# Neural-network predictions for possibly hypothetical materials (not calculations)

ML-r2SCAN meta-GGA predicts that amorphous SiO$_{2}$/HfO$_{2}$ with a mixed-oxide dipole layer (50% Li, 50% Bi) (remark: a learned potential made the glass; this method failed a lab check; the HfO2 is largely crystalline) has a gate threshold voltage shift of -0.945 V.
ML-r2SCAN meta-GGA gives palladium selenide (Pd$_{7}$Se$_{4}$) in P2$_{1}$2$_{1}$2 (remark: without LO-TO splitting) a highest optical phonon frequency at Γ of 252 cm^-1.
ML-r2SCAN meta-GGA predicts that V$_{6}$MoRh$_{5}$ intermetallic in P2/m has an E$_{f}$ of -0.35 eV atom⁻¹.
ML-r2SCAN+U gives Cr4 Mg1 O24 Sn4 Zn3 in P$\bar{1}$ (300 K) a κ$_{lat}$ without phonon-isotope scattering of 1.94 W m-1 K-1.
ML-r2SCAN+rVV10 with HSE06 band edges predicts that a NbSe$_{2}$ contact to single-layer MoSSe (Se side down) (remark: this method failed a lab check) has an electron injection barrier of 1.73 eV.
ML-r2SCAN+rVV10 predicts that Ir(001) on WO2(111) (tugarinovite structure) (remark: this method failed a lab check) has a work of interfacial separation per unit area of 2.69 J m⁻².
ML-r2SCAN+rVV10 gives calcium lutetium telluride (CaLu$_{2}$Te$_{4}$) in R$\bar{3}$m a shear modulus of 18.6 GPa.
ML-r2SCAN meta-GGA gives calcium manganese iron silicide (CaMnFe$_{14}$Si$_{8}$) in Pmmm a r2SCAN plasma frequency of 2.28 eV.
ML-r2SCAN+rVV10 predicts that Ge and Sn on each other's sites in Ge2SnS4 in P21/c (charge: 0) has an energy cost of swapping two nearby atoms of 0.64 eV.
ML-r2SCAN+rVV10 predicts that amorphous Si60Y32Zr8 oxynitride with 38% N (remark: a learned potential made the glass) has a Young modulus of 125 GPa.
ML-r2SCAN meta-GGA gives crystalline OsPt deposited on amorphous Al$_{2}$O$_{3}$, interfacial oxygen 7 nm⁻² (remark: a learned potential made the glass) an unrelaxed W$_{ad}$ of 1.41 J m⁻².
ML-r2SCAN+rVV10 predicts that hexagonal MgTe(11$\bar{2}$0)/cubic Y$_{3}$Al$_{5}$O$_{12}$(100) (remark: this method failed a lab check) has an interface separation energy of 1.07 J m⁻².